Approximate values from a learned model for known or invented materials (not simulated directly).

We ran ML-r2SCAN on the (102) surface of SrHfSe3 (Pnma) and found that its valence band maximum below the vacuum level is 5.56 eV.

When glassy Mg0.47Ta0.32W0.21O1.9 is calculated with ML-r2SCAN (remark: a learned potential made the glass), the zero-frequency dielectric constant is 13.3.

We ran ML-PBEsol on the (0001) facet of Sc3Co8Al (R3m, no. 160) and found that its surface energy γ is 2.33 J/m^2.

When glassy Sn0.78Zn0.14Ga0.08O1.82 is calculated with ML-r2SCAN (remark: a learned potential made the glass), the zero-frequency dielectric constant is 14.5.

We ran ML-HSE06 on Li2MgZr2N4 (P1, no. 1) and found that its estimated energy gap is 2.36 eV.

We ran ML-r2SCAN on the (110) surface of Sc2SiO5 (C2/c) and found that its surface energy γ is 1.19 J/m^2.

We ran ML-r²SCAN+rVV10 on W3C2Se2S2 (P4/nmm, no. 129) and found that its estimated energy gap is 0.00 eV.

When the (1 1 -1) facet of KAlH4 (P21/c, no. 14) is calculated with ML-r2SCAN, the valence band maximum below the vacuum level is 6.17 eV.

When the (0 0 1) facet of RbCaVO4 (P21/m, no. 11) (from the bulk band edges) is calculated with ML-HSE06, the valence band maximum below the vacuum level is 5.79 eV.

We ran ML-r2SCAN on YSr3OsO6 (Ama2, no. 40) (at T = 300 K) and found that its isotope-pure lattice thermal conductivity (LTC) is 3.5 W/mK.

We ran ML-r²SCAN with HSE06's shift on glassy In0.17Ge0.52Se0.31 (remark: a learned potential made the glass; this method failed a lab check) and found that its estimated optical band gap (Tauc) is 0.39 eV.

We ran ML-r²SCAN+rVV10 on glassy Nb0.39Al0.05H0.56 (ρ = 1.763 g/cm³) (remark: a learned potential made the glass) and found that its energy of formation from the elements is -0.18 eV atom⁻¹.

We ran ML-r2SCAN on PtHfO4 (Pmn21, no. 31) (temperature: 300) and found that its r2SCAN-BTE orientationally averaged lattice thermal conductivity at room temperature in the isotopically pure limit is 26.2 W/mK.

We ran ML-r²SCAN+rVV10 with HSE06 band edges on In(Cd) in Mg2CdZnSe4 (I-42m, no. 121) (Δμ at the growth limit of lowest defect ΔHf) (remark: further charges may be stable) and found that its defect formation energy E^f for a mid-gap Fermi level is -0.21 eV.

When P42/mnm RuO2(110) on I4/mcm TlInTe2(211) is calculated with ML-r²SCAN+rVV10 with HSE06 band edges (remark: this method failed a lab check), the barrier height ΦBn is 0.59 eV.

We ran an ML model of a dielectric-dependent hybrid + spin-orbit coupling on Ba0.5Sr0.5Hf0.5Sn0.5O3/KTa0.5Nb0.5O3 on PbZrO3(001) (remark: this method failed a lab check) and found that its CBO (KTa0.5Nb0.5O3 − Ba0.5Sr0.5Hf0.5Sn0.5O3) is -2.95 eV.

We ran ML-r²SCAN+rVV10 with HSE06 band edges on a film of Ti3InN (111) on Lu2SiO5 (11-1) (remark: this method failed a lab check) and found that its barrier height ΦBn is 1.79 eV.

We ran ML-HSE06 on Sb2Te5 (C2/c, no. 15) and found that its estimated energy gap is 0.55 eV.

We ran ML-r2SCAN on LiGaSe2 (I-42d) and found that its r2SCAN-BTE orientationally averaged lattice thermal conductivity at room temperature in the isotopically pure limit is 10.5 W/mK.

We ran ML-r²SCAN+rVV10 on a CuPd (110)/Ta2C (0001) stack (remark: this method failed a lab check) and found that its interfacial cleavage energy is 4.92 J/m^2.

We ran ML-r²SCAN+rVV10 with HSE06 band edges on P42/mnm ZnF2(110) on I4mm BaSrTi2O6(110) [perovskite (100)] and found that its VBO (ZnF2 − BaSrTi2O6) is -1.92 eV.

We ran ML-r²SCAN+rVV10 on Ca2PI (10-14) deposited on MgO (100) (remark: this method failed a lab check) and found that its work of separation (WoS) is 0.50 J/m^2.

We ran ML-r2SCAN on the (0 0 1) facet of Ca3Ag2In4 (C2/m, no. 12) and found that its work function is 3.47 eV.

When Cs4HgI6 (P4/mnc, no. 128) is calculated with ML-r²SCAN+rVV10, the hole effective mass mh* is 1.93 m0.